Learned estimates of DFT results (not first-principles results):

Calculations on full-Heusler Co2GeTi with ML-r²SCAN (remark: without LO-TO splitting) yield a highest zone-center phonon frequency of 260 cm-1.
Calculations on sodium gallium sulfide (NaGaS2) in I-42d, tetragonal with ML-r²SCAN (remark: without LO-TO splitting) yield a highest zone-center phonon frequency of 362 cm-1.
Calculations on CuS7SiTb3 in P63, hexagonal with ML-r2SCAN+U (remark: without LO-TO splitting) yield a highest zone-center phonon frequency of 558 cm-1.
With ML-r2SCAN+U, we obtain for NiMn2F6 in R-3 (remark: without LO-TO splitting) a highest zone-center phonon frequency of 487 cm-1.
With ML-r2SCAN+rVV10, we obtain for Ba2MgZrS5 in P-1 (remark: without LO-TO splitting) a highest zone-center phonon frequency of 406 cm-1.
Calculations on ZnMn3F8 in C222 with ML-r2SCAN+U (remark: without LO-TO splitting) yield a highest zone-center phonon frequency of 467 cm-1.
Calculations on C14H14CuIN2O2 in Pc, monoclinic with ML-r²SCAN (remark: without LO-TO splitting) yield a highest zone-center phonon frequency of 3264 cm-1.
Calculations on BaMgO7S2 in P-1, triclinic with ML-r²SCAN (remark: without LO-TO splitting) yield a highest zone-center phonon frequency of 1179 cm-1.
With ML-r²SCAN, we obtain for HfNi6O2Se6 in C2/c, monoclinic (remark: without LO-TO splitting) a highest zone-center phonon frequency of 573 cm-1.
Calculations on copper tantalum tungsten oxide (Cu3Ta6WO19) in P21/c, monoclinic with ML-r2SCANh (remark: without LO-TO splitting) yield a highest zone-center phonon frequency of 932 cm-1.
Calculations on BaHfS3 in Pnma with ML-r²SCAN (remark: without LO-TO splitting) yield a highest zone-center phonon frequency of 422 cm-1.
With ML-HSE, we obtain for GeMgO6Sc2 in R-3, rhombohedral (remark: without LO-TO splitting) a highest zone-center phonon frequency of 701 cm-1.
With ML-r2SCAN+rVV10, we obtain for double perovskite NdO6Sr2Ta (remark: without LO-TO splitting) a highest zone-center phonon frequency of 787 cm-1.
With ML-r2SCAN+U, we obtain for nickel palladium fluoride (NiPdF4) in P-1, triclinic (remark: without LO-TO splitting) a highest zone-center phonon frequency of 529 cm-1.
Calculations on Cu8GeHg4Mn3S16 in Cm, monoclinic with ML-HSE (remark: without LO-TO splitting) yield a highest zone-center phonon frequency of 384 cm-1.
Calculations on niobium manganese germanide (NbMnGe) in P-62m, hexagonal with ML-r²SCAN (remark: without LO-TO splitting) yield a highest zone-center phonon frequency of 300 cm-1.
With ML-r²SCAN, we obtain for Bi2LaP2Te4Y7 in C2, monoclinic (remark: without LO-TO splitting) a highest zone-center phonon frequency of 259 cm-1.
Calculations on C10H4N2S4 in P21, monoclinic with ML-r²SCAN (remark: without LO-TO splitting) yield a highest zone-center phonon frequency of 3024 cm-1.
With ML-r²SCAN, we obtain for C10H16ClNO4 in P21/m, monoclinic (remark: without LO-TO splitting) a highest zone-center phonon frequency of 3320 cm-1.
Calculations on KLi3Ca2Si2Se8 in I-42m with ML-r²SCAN (remark: without LO-TO splitting) yield a highest zone-center phonon frequency of 459 cm-1.
With ML-r²SCAN, we obtain for Al2GeIn4O7Si2 in R-3m, rhombohedral (remark: without LO-TO splitting) a highest zone-center phonon frequency of 847 cm-1.
With ML-HSE, we obtain for Hg2Ta2O7 in Fd-3m (remark: without LO-TO splitting) a highest zone-center phonon frequency of 916 cm-1.
Calculations on B4Cs4O16SiTi3 in I-42m, tetragonal with ML-r2SCANh (remark: without LO-TO splitting) yield a highest zone-center phonon frequency of 1295 cm-1.
With ML-r²SCAN, we obtain for Sc7O6N3 in P-31m (remark: without LO-TO splitting) a highest zone-center phonon frequency of 704 cm-1.
Calculations on lanthanum nickel gold sulfide (La3NiAuS7) in P63, hexagonal with ML-r²SCAN (remark: without LO-TO splitting) yield a highest zone-center phonon frequency of 363 cm-1.
Calculations on Al2Cu2Se3Te in C2, monoclinic with ML-r2SCANh (remark: without LO-TO splitting) yield a highest zone-center phonon frequency of 366 cm-1.
Calculations on BLaS3 in P21/m, monoclinic with ML-r²SCAN (remark: without LO-TO splitting) yield a highest zone-center phonon frequency of 881 cm-1.
With ML-r2SCAN+rVV10, we obtain for NaSmTe2 in R-3m (remark: without LO-TO splitting) a highest zone-center phonon frequency of 163 cm-1.
Calculations on ScBiS3 in R3m with ML-r2SCAN+rVV10 (remark: without LO-TO splitting) yield a highest zone-center phonon frequency of 330 cm-1.
With ML-r²SCAN, we obtain for Ga16GeN32Si7Zn8 in P212121, orthorhombic (remark: without LO-TO splitting) a highest zone-center phonon frequency of 876 cm-1.
Calculations on iron distannide in Cmce, orthorhombic with ML-r²SCAN (remark: without LO-TO splitting) yield a highest zone-center phonon frequency of 228 cm-1.
Calculations on MgZrAl7Pt4 in I4/mmm with ML-r²SCAN (remark: without LO-TO splitting) yield a highest zone-center phonon frequency of 384 cm-1.